Learned estimates of DFT results for possibly hypothetical materials (not first-principles results):

According to ML-r2SCAN, Cu2AgPdPbS7 in P4/mmm has a mean linear thermal expansion at 300 K of 12 ppm/K.
At the ML-r2SCAN+rVV10 level, P4/nmm TaMoN(001) on Fd-3m PrMg2(100) (remark: this method failed a lab check) shows a work of separation of 1.7 J/m².
At the ML-r2SCAN+rVV10 level, Zn4SeS3 in Pmn21 (at 300 K) shows an isotopically pure lattice thermal conductivity of 21 W/(m K).
At the ML-r2SCAN level, Sb3Al2Cu4 in C2/m shows an energy of formation of 0.0 eV/atom.
At the ML-r2SCAN level, a (102)-oriented surface of Ca4AlNbO8 in P2_1/c (from the bulk band edges) shows an ionization energy of 5.4 eV.
At the ML-r2SCAN level, CrP2 deposited on SiGe (110) shows an interface energy of 1.3 J/m².
At the ML-r2SCAN with HSE06 band edges level, an Al substitutional on Be in Be2SnGeP4 in I-4 (Δμ at the growth limit of lowest defect ΔHf) (remark: further charges may be stable) shows a formation energy with Fermi level in mid gap of 0.2 eV.
According to ML-r2SCAN, CaY3 in P-6m2 has a plasma frequency of 1.7 eV.
At the ML-HSE06 level, a (001)-oriented surface of Mn3VSe4 in Cmm2 (from the bulk band edges) shows an ionization energy of 6.3 eV.
According to ML-r2SCAN+rVV10, amorphous aluminum boron lutetium oxynitride (B/(Al+B+Lu) = 0.22, Lu/(Al+B+Lu) = 0.03, N/(N+O) = 0.6) (remark: a learned potential made the glass) has a density of 3.2 g/cm³.
At the ML-r2SCAN level, Ag2SO3 in C2/c shows a mean electron mass of 1.1 m_e.
According to ML-r2SCAN with HSE06 band edges, CoSn2 deposited on 4H-SiC (0001) (remark: this method failed a lab check) has an electron barrier of 1.3 eV.
At the ML-r2SCAN level, FeCoGe4 in I422 shows a mean linear thermal expansion at 300 K of 17 ppm/K.
According to ML-r2SCAN, CrRhBi in F-43m has a predicted band gap of 0.0 eV.
According to ML-r2SCAN+rVV10, amorphous Zr40N53H7 at 2.860 g/cm³ (remark: a learned potential made the glass) has a Young's modulus of 221 GPa.
At the ML-RPBE level, the (210) surface of InGa2As3 in Pmn21 shows an adsorption energy of O by RPBE of 1.1 eV.
At the ML-r2SCAN+rVV10 level, amorphous Zr59Bi34Ti7 oxide (remark: a learned potential made the glass) shows a formation energy of -2.9 eV/atom.
At the ML-r2SCAN level, WRu6Al5 in Cmmm shows a plasma frequency of 4.2 eV.
According to ML-r2SCAN+rVV10, the TaNi2S2 bilayer (remark: this method failed a lab check) has a work of separation of 0.38 J/m².
At the ML-HSE06+SOC level, MgS0.3125Se0.6875/In0.0625Ga0.9375Sb on InP(001) (remark: this method failed a lab check) shows an electron barrier from the first layer into the second of -0.2 eV.
According to ML-r2SCAN, Tl5Cr40Sn4Pb6 in Cm has a predicted band gap of 0.0 eV.
At the ML-r2SCAN level, SrRh2Ga2 in I4/mmm shows a phonon-limited resistivity at 300 K of 21 μΩ cm.
According to ML-HSE06, Y3NS2 in P-3m1 has a predicted band gap of 0.0 eV.
At the ML-r2SCAN level, NbNiRu10 in P-6m2 shows a shear modulus of 157 GPa.
At the ML-r2SCAN+rVV10 level, MgCdSeS in Pnnm shows a hole mass of 1.0 m_e.
According to ML-r2SCAN, Ca4Au5Zn3 in I-4 has a bulk modulus of 67 GPa.
At the ML-r2SCAN+U level, the (001) surface of Li2S in Aem2 shows a surface energy of 0.4 J/m2.
According to ML-r2SCAN, V3Pd deposited on H-terminated diamond (110) has an interface energy of 1.4 J/m².
According to ML-r2SCAN, Y8CP3Se4 in R-3m has a predicted band gap of 0.0 eV.
At the ML-PBEsol level, Sr6Ca3La6In19 in P4mm shows an energy of formation of -0.5 eV/atom.
According to ML-HSE06, a Cr substitutional on Nb in KNb3O8 in Cmcm (remark: further charges may be stable) has a transition level above valence band (+1/0) of 1.4 eV.
According to ML-HSE06+SOC, Si/In0.625Al0.1875Ga0.1875P on Si0.40625Ge0.59375(001) (remark: this method failed a lab check) has an electron barrier from the first layer into the second of 0.7 eV.